Machine-learning estimates, not calculations

According to ML-estimated HSE06, As on Si's site next to F on Si's site in 3C-SiC [F-43m] has an E_b (> 0 is attractive) for neutral defects of 1.4 eV.
According to estimated HSE06, Y on Hf's site next to interstitial Li in monoclinic HfO2 [P21/c] (remark: shallow levels aren't counted) has an acceptor level (0/-) above E_v of 5.58 eV.
At the ML-estimated HSE06 level, La on Ga's site next to Se on N's site in wurtzite GaN [P63mc] shows an E_b (> 0 is attractive) for neutral defects of -0.12 eV.
According to estimated HSE06, Va_{O}-C_{O} in rutile TiO2 [P42/mnm] (remark: shallow levels aren't counted) has a transition level (8+/6+) above E_v of 1.88 eV.
At the estimated HSE06 level, W_{Zr}-Mg_{Hf} in ordered Hf0.5Zr0.5O2 [Pc] (an ordered alloy) (remark: shallow levels aren't counted) shows a transition level (2+/0) above E_v of 0.79 eV.
According to ML-estimated HSE06, Ni_{i}-N_{O} in m-ZrO2 has an E_b (> 0 is attractive) for N_{O}[-] + Ni_{i}[2+] -> (N_{O}-Ni_{i})[+] of 1.16 eV.
At the ML-predicted HSE06 level, Si_{Al}-Nb_{Al} in alpha-Al2O3 [R-3c] shows an E_b (> 0 is attractive) for Nb_{Al}[0] + Si_{Al}[+] -> (Nb_{Al}-Si_{Al})[+] of 0.18 eV.
At the ML-predicted r2SCAN level, Sr migration by the vacancy mechanism in Si [Fd-3m] (diamond-cubic, on Si's site, paired with a vacancy of Si, charge +2) shows a migration barrier of 2.16 eV.